Estimated by a model fitted to DFT

Compound	Space group	Case	Functional	Binding energy (positive if they attract) (between neutral defects) [eV]
zinc-blende GaAs	F-43m	one Cu atom in place of a host Ga atom with Ta on the Ga sublattice as its nearest neighbour	estimated HSE06	2.06